Crystal, Space group, Case, Method, Remark, Result
Cr(110) on RhSi(001) (FeSi structure), -, -, ML-r²SCAN+rVV10, this method failed a lab check, W_sep 3.8 J m⁻²
"P63mc InN(10-10) on Fd-3m Ge(110), fit 4", -, -, ML-r²SCAN+rVV10, this method failed a lab check, W_sep 1.9 J m⁻²
Ho2Re2N3, "C2/m, no. 12", (201)-oriented surface, ML-DFT (PBEsol), -, work function 3.4 eV
I4/mmm MoSi2(001)/P63mc BeO(10-10) stack, -, -, ML-r²SCAN+rVV10 with HSE06 band edges, this method failed a lab check, Schottky barrier Φn 4.8 eV
Be5TiO4(AlO3)2, Pmc21, -, ML-r2SCAN meta-GGA, -, formation enthalpy -3.1 eV per atom
LaCo3SiB, P6/mmm, (11-20) surface, ML-r2SCAN meta-GGA, -, work function 3.7 eV
BaCuIn2, "Cmcm, no. 63", (130)-oriented surface, an ML model of the study of adsorption in HSE06+D4 (starting from r²SCAN's structures), -, H adsorption energy (HSE06+D4) -0.3 eV
C5H4N2O3S2, P-1, "S migration by the vacancy mechanism, charge: 2, path: the easiest", ML-HSE06 on a learned potential's paths, -, migration energy ΔEm 0.9 eV
NaBa4Be2Zr2B6O18ICl2, "P42nm, no. 102", -, ML-r2SCAN meta-GGA, -, ε(0) 10
BaSe3, "P-421m, no. 113", substitutional iodine on the selenium site, ML-r²SCAN+rVV10 with HSE06 band edges, further charges may be stable, (0/-) defect level above the top of the valence band 1.3 eV
K2TiI2Br4, "C2/m, no. 12", -, ML-r²SCAN+rVV10, -, hole effective mass 1.2 m_0
Fe(110)/1L α-In2Se3 (tetrahedral In down), -, -, ML-r²SCAN+rVV10, -, ideal work of separation (unrelaxed) 3.8 J m⁻²